Learned estimates of DFT results for known or invented materials (not simulated directly)

With ML-HSE, we obtain for an O vacancy in Ba1 Ca1 O6 Zr2 (space group #44) (remark: further charges may be stable) a transition level above valence band (0/-1) of 4.9 eV. Calculations on CsGeI$_3$ (11-20) [R3m] covered by Na$_2$S$_5$ (110) [Pnma] with ML-r²SCAN+rVV10 (remark: this method failed a lab check) yield a work of separation of 0.2 J/m². With ML-r²SCAN, we obtain for IrRu$_3$Sn$_6$Te$_6$Y (space group R-3) an electronic permittivity by r2SCAN of 22. With ML-r²SCAN, we obtain for KLa4ZrN8 (space group Cmmm) an estimated band gap of 0.0 eV. With ML-r²SCAN+rVV10, we obtain for V(110) on C-ended MoC(0001) (tungsten carbide structure) (remark: this method failed a lab check) a work of separation of 6.6 J/m². Calculations on CIPr$_2$ (space group P6$_3$/mmc) with ML-r²SCAN, quasi-harmonic to first order yield a mean linear thermal expansion at 300 K by r2SCAN of 13 10⁻⁶/K. With ML-r²SCAN, we obtain for the (0001) surface of PbGeTeO6 (space group P312) (from the bulk band edges) an ionization energy of 5.5 eV. With ML-r²SCAN, we obtain for Au$_9$Ge$_4$Si$_6$Tm$_3$ (space group P4) a plasma frequency of 2.8 eV. Calculations on Ti$_2$O$_6$·H$_2$O (space group Cm) with ML-r²SCAN yield a formation energy of -2.1 eV/atom. With ML-HSE06 with spin-orbit coupling, we obtain for MnO$_7$Sr$_2$Zr$_2$ (space group P-42$_1$m) an estimated band gap of 3.5 eV. Calculations on the Pd impurity in Co at T = 500 K with ML-r²SCAN yield a free energy of segregation to grain boundaries of -0.3 eV. With ML-r²SCAN, we obtain for CaY2Pd9 (space group R-3m) a formation energy of -0.7 eV/atom. With ML-r²SCAN+rVV10, we obtain for a film of Ni (001) on Sr-terminated SrVO$_3$ (001) (cubic perovskite type) (remark: this method failed a lab check) a work of separation of 1.4 J/m². Calculations on Sc4Hf11NbN16 (space group P4/mmm) with ML-DFT-LDA yield a shear modulus of 187 GPa. Calculations on MgPd$_5$Rb (space group I-4m2) with ML-r²SCAN yield a formation energy of -0.2 eV/atom. Calculations on a crystalline MoYC$_2$ gate electrode on amorphous ZrO$_2$ with ML-r²SCAN (remark: a learned potential made the glass; this method failed a lab check) yield an effective work function of 3.7 eV. Calculations on a film of Re (0001) on PbO (001) (litharge type) with ML-r²SCAN+rVV10 with HSE06 band edges yield an electron barrier of 0.6 eV. Calculations on Co on Zn's site in ZnBe3Te4 (space group P-43m) (in the growth that favours it most) with ML-r²SCAN with HSE06 band edges (remark: further charges may be stable) yield a formation energy with Fermi level in mid gap of 0.5 eV. Calculations on the (0001) face of ScSe$_8$Zr$_4$ (space group R-3m) with ML-r²SCAN yield a surface energy of 0.5 J/m2. Calculations on a two-layer Cr$_3$Se$_4$ slab with ML-r²SCAN+rVV10 (remark: this method failed a lab check) yield a work of separation of 0.37 J/m². With ML-r²SCAN+rVV10, we obtain for a film of Y (0001) on SnO2-terminated BaSnO$_3$ (001) (cubic perovskite type) (remark: this method failed a lab check) a work of separation of 3.9 J/m². Calculations on Ba(110) on Y2Si2O7(110) (thortveitite structure) with ML-r²SCAN+rVV10 (remark: this method failed a lab check) yield a work of separation of 0.8 J/m². Calculations on interstitial H in SnS (space group P213) with an ML model of the study of a defect (r²SCAN+rVV10, against HSE06's band edges) (remark: further charges may be stable) yield a defect's formation energy in mid-gap, under the growth that favours it of 1.5 eV. With ML-RPBE, we obtain for the (01-18) face of Mg$_2$Ni$_3$Rh (space group R-3m) an adsorption energy of H by RPBE of -0.6 eV. With ML-r²SCAN, we obtain for the (11-23) face of FeRu$_4$Si (space group P-6m2) a surface energy of 2.4 J/m2. Calculations on Ba$_5$Cu$_2$Fe$_4$O$_{14}$ (space group Amm2) (300 K) with ML-r²SCAN+U yield an isotopically pure lattice thermal conductivity of 3.1 W/(m K). Calculations on single-layer phosphorene supported on Ru (0001) with ML-r²SCAN+rVV10 with HSE06 band edges (remark: this method failed a lab check) yield an electron barrier of 0.5 eV. Calculations on Fe$_2$Mn$_5$S$_8$ (space group I4/mmm) with ML-r²SCAN yield an estimated band gap of 0.0 eV. Calculations on amorphous Sr2Ta2O7 on GaN with ML-r²SCAN with hybrid band edges (remark: a learned potential made the glass; this method failed a lab check) yield an electron barrier of 1.9 eV. Calculations on AgMgOsRu$_2$Zn$_3$ (space group P-1) with ML-r²SCAN yield a formation energy of 0.0 eV/atom. With ML-r²SCAN+rVV10, we obtain for a film of Sn (100) on TiB (101) (FeB type) (remark: this method failed a lab check) a work of separation of 2.3 J/m². With ML-r²SCANh, we obtain for Zn16InGa7P8N32 (space group Cm) a formation energy of -0.6 eV/atom.